# Neural-network predictions for possibly hypothetical materials (not simulated directly)

When nickel arsenide (NiAs3) (space group Im-3) is calculated with ML-DFT-HSE06, the predicted band gap is 0.00 eV.
When strontium lanthanum copper oxide (SrLaCuO3) (space group Cmcm) is calculated with ML-DD-r²SCANH with spin-orbit coupling, the predicted band gap is 4.66 eV.
When lithium indium sulfide (LiInS2) (space group Pna21) is calculated with ML-DD-r²SCANH with spin-orbit coupling, the predicted band gap is 4.08 eV.
When C13H11F6I4P (space group P21/m) is calculated with ML-DFT-HSE06, the predicted band gap is 3.67 eV.
When potassium niobium fluoride (KNbF6) (space group R-3) is calculated with ML-DFT-HSE06, the predicted band gap is 7.77 eV.
When the Ba-In-Bi compound BaIn6Bi2 (space group P4/mmm) is calculated with ML-DFT-HSE06, the predicted band gap is 0.00 eV.
When hafnium gold selenide (HfAuSe2) (space group R3m) is calculated with ML-DFT-HSE06, the predicted band gap is 0.00 eV.
When barium molybdenum selenide (BaMo6Se6) (space group P-6) is calculated with ML-DFT-HSE06, the predicted band gap is 0.00 eV.
When PdTiOS (space group P4/nmm) is calculated with ML-DFT-HSE06, the predicted band gap is 0.00 eV.
We ran ML-DFT-HSE06 on RbCsSbF5 (space group Cmcm) and found that its predicted band gap is 6.06 eV.
When Ba4Ga3Si2Ag3Hg6Te20 (space group I-4) is calculated with ML-DFT-HSE06, the predicted band gap is 1.22 eV.
We ran ML-DFT-HSE06 on Sr3PrScS6 (space group R-3c) (remark: 4f levels left out) and found that its predicted band gap is 3.15 eV.
When V4SeTe3 (space group Pmm2) is calculated with ML-DFT-HSE06, the predicted band gap is 1.13 eV.
We ran ML-DFT-HSE06 on KLi3Hg2O4 (space group C222) and found that its predicted band gap is 3.47 eV.
When magnesium zinc manganese oxide (MgZn2Mn3O8) (space group P1) is calculated with ML-DFT-HSE06, the predicted band gap is 2.09 eV.
We ran ML-DFT-HSE06 on Tl3FeU2S6 (space group P3) and found that its predicted band gap is 1.51 eV.
When ZnHfB2O6 (space group Cmce) is calculated with an ML model of an optimally tuned hybrid with spin-orbit coupling, the predicted band gap is 7.23 eV.
When SrNiHf2N4 (space group I4mm) is calculated with ML-DFT-HSE06, the predicted band gap is 0.93 eV.
We ran ML-DFT-HSE06 on ZnBeSe2 (space group P3112) and found that its predicted band gap is 3.33 eV.
We ran ML-DFT-HSE06 on NaPu2F6 (space group I4/mmm) and found that its predicted band gap is 0.00 eV.
When Nb3PbBr3Cl4 (space group P3m1) is calculated with ML-DFT-HSE06, the predicted band gap is 1.51 eV.
When francium cesium calcium fluoride (Fr4Cs8Ca9F30) (space group P-1) is calculated with ML-DFT-HSE06, the predicted band gap is 7.85 eV.
When PrIrH6 (space group R-3m) is calculated with ML-DFT-HSE06 (remark: 4f levels left out), the predicted band gap is 3.10 eV.
When Sn2O5S (space group P-421c) is calculated with ML-DD-r²SCANH with spin-orbit coupling, the predicted band gap is 5.91 eV.
When BiF3 (space group Imm2) is calculated with ML-DFT-HSE06, the predicted band gap is 6.27 eV.
We ran ML-DFT-HSE06 on CeIn3I6 (space group P21/c) and found that its predicted band gap is 2.87 eV.
We ran ML-DFT-HSE06 on lanthanum ruthenium nitride (La6Ru2N) (space group P21/c) and found that its predicted band gap is 0.00 eV.
When Ga4As2O9 (space group R3m) is calculated with ML-DFT-HSE06, the predicted band gap is 5.07 eV.
We ran ML-GW (G₀W₀@r²SCAN) on Zn2Al3Mg4Li3S12 (space group P1) and found that its predicted band gap is 5.41 eV.
We ran ML-DD-RSH-CAM with spin-orbit coupling on indium rhodium nitride (In26RhN27) (space group F-43m) and found that its predicted band gap is 0.53 eV.
When Y6Zn3Si6Ni3Ag6Pt2 (space group Pm) is calculated with ML-DFT-HSE06, the predicted band gap is 0.00 eV.
When manganese platinum selenide (MnPtSe4) (space group C2/m) is calculated with ML-DFT-HSE06, the predicted band gap is 0.00 eV.